According to ML-r2SCANh, Ga₂In₂Sb₃As in C2, monoclinic (remark: without LO-TO splitting) has a highest-frequency Γ mode without LO–TO splitting of 235 cm-1. According to ML-DFT (r2SCAN), MgVO(AsO4) in P212121 (remark: without LO-TO splitting) has a highest-frequency Γ mode without LO–TO splitting of 930 cm-1. According to ML-r2SCANh, TaMn₃CrMo₂O₁₄ in P2/c, monoclinic (remark: without LO-TO splitting) has a highest-frequency Γ mode without LO–TO splitting of 896 cm-1. At the ML-DFT (r2SCAN) level, ScOBr in P321, trigonal (remark: without LO-TO splitting) shows a highest-frequency Γ mode without LO–TO splitting of 575 cm-1. At the ML-DFT (r2SCAN) level, TaPtTe₅ in Cmcm, orthorhombic (remark: without LO-TO splitting) shows a highest-frequency Γ mode without LO–TO splitting of 205 cm-1. According to ML-DFT (r2SCAN), Na₂F₃ in C2/c, monoclinic (remark: without LO-TO splitting) has a highest-frequency Γ mode without LO–TO splitting of 443 cm-1. At the ML-r2SCAN+rVV10 level, Ca₅SrS₆ in C2/m, monoclinic (remark: without LO-TO splitting) shows a highest-frequency Γ mode without LO–TO splitting of 295 cm-1. According to ML-r2SCAN+rVV10, Na₂SrNb₂O₇ in I4/mmm, tetragonal (remark: without LO-TO splitting) has a highest-frequency Γ mode without LO–TO splitting of 812 cm-1. According to ML-r2SCAN+rVV10, Sr₁₀H₈BeN₆O₄S₂ in P1̄, triclinic (remark: without LO-TO splitting) has a highest-frequency Γ mode without LO–TO splitting of 3449 cm-1. According to ML-DFT (r2SCAN), SrPdAs in P6₃/mmc, hexagonal (remark: without LO-TO splitting) has a highest-frequency Γ mode without LO–TO splitting of 214 cm-1. At the ML-DFT (r2SCAN) level, Ca₂Ti₇O₇F₁₅ in P4/mmm, tetragonal (remark: without LO-TO splitting) shows a highest-frequency Γ mode without LO–TO splitting of 772 cm-1. At the ML-DFT (r2SCAN) level, RbTi₂(PO₄)₃ in P1, triclinic (remark: without LO-TO splitting) shows a highest-frequency Γ mode without LO–TO splitting of 1219 cm-1. At the ML-DFT (r2SCAN) level, Rb₂SrPu₂Zr₂O₁₁ in Pm3̄m, cubic (remark: without LO-TO splitting) shows a highest-frequency Γ mode without LO–TO splitting of 744 cm-1. At the ML-DFT (r2SCAN) level, Ba₃Sr₃Sn₂O₁₀ in Amm2, orthorhombic (remark: without LO-TO splitting) shows a highest-frequency Γ mode without LO–TO splitting of 663 cm-1. According to ML-DFT (r2SCAN), VTiB₃ in Cmcm, orthorhombic (remark: without LO-TO splitting) has a highest-frequency Γ mode without LO–TO splitting of 867 cm-1. At the ML-DFT (r2SCAN) level, Sr₃NiO₄ in Pbam, orthorhombic (remark: without LO-TO splitting) shows a highest-frequency Γ mode without LO–TO splitting of 548 cm-1. At the ML-r2SCAN+rVV10 level, PbCu₁₆B₁₄PoSe₃₂ in I4̄, tetragonal (remark: without LO-TO splitting) shows a highest-frequency Γ mode without LO–TO splitting of 639 cm-1. At the ML-r2SCAN+U+rVV10 level, Li₉Mn₇O₁₆ in P1̄, triclinic (remark: without LO-TO splitting) shows a highest-frequency Γ mode without LO–TO splitting of 695 cm-1. According to ML-r2SCAN+rVV10, K₃Tb₆CuTe₁₂Au₂ in Cmcm, orthorhombic (remark: without LO-TO splitting) has a highest-frequency Γ mode without LO–TO splitting of 176 cm-1. At the ML-DFT (r2SCAN) level, Nb₂Si₂O₈(SO₄) in Cc, monoclinic (remark: without LO-TO splitting) shows a highest-frequency Γ mode without LO–TO splitting of 1268 cm-1. At the ML-r2SCAN+U level, MgTaCu₂Mo₂O₁₀ in P4₂nm, tetragonal (remark: without LO-TO splitting) shows a highest-frequency Γ mode without LO–TO splitting of 850 cm-1. According to ML-r2SCAN+rVV10, Na₂PtIr₂S₆ in C2/c, monoclinic (remark: without LO-TO splitting) has a highest-frequency Γ mode without LO–TO splitting of 379 cm-1. According to ML-DFT (r2SCAN), Li4Zn2In2Sn2S11 in P-1 (remark: without LO-TO splitting) has a highest-frequency Γ mode without LO–TO splitting of 408 cm-1. At the ML-r2SCAN+U level, Bi₂NiO₅ in Pbam, orthorhombic (remark: without LO-TO splitting) shows a highest-frequency Γ mode without LO–TO splitting of 576 cm-1. At the ML-r2SCAN+rVV10 level, Sc₃AsSe₃ in P2₁/m, monoclinic (remark: without LO-TO splitting) shows a highest-frequency Γ mode without LO–TO splitting of 297 cm-1. At the ML-r2SCAN+rVV10 level, NaCuS2 in Cccm (remark: without LO-TO splitting) shows a highest-frequency Γ mode without LO–TO splitting of 396 cm-1. At the ML-DFT (r2SCAN) level, V₂Ni₉Sn in P4/mmm, tetragonal (remark: without LO-TO splitting) shows a highest-frequency Γ mode without LO–TO splitting of 310 cm-1. According to ML-DFT (r2SCAN), TaAs in I4₁md, tetragonal (remark: without LO-TO splitting) has a highest-frequency Γ mode without LO–TO splitting of 263 cm-1. According to ML-r2SCAN+U, MnRhTeO₆ in P3̄1c, trigonal (remark: without LO-TO splitting) has a highest-frequency Γ mode without LO–TO splitting of 654 cm-1. At the ML-r2SCAN+U level, SrVRuO₆ in P312, trigonal (remark: without LO-TO splitting) shows a highest-frequency Γ mode without LO–TO splitting of 726 cm-1. At the ML-DFT (r2SCAN) level, ThMgCu in P6̄2m, hexagonal (remark: without LO-TO splitting) shows a highest-frequency Γ mode without LO–TO splitting of 255 cm-1. At the ML-r2SCAN+U level, Pt₄O₇ in P1, triclinic (remark: without LO-TO splitting) shows a highest-frequency Γ mode without LO–TO splitting of 704 cm-1.